(001) Rb7O3F surface (space group Cmcm)
functional: ML-r2SCAN
ionization potential: 1.55 eV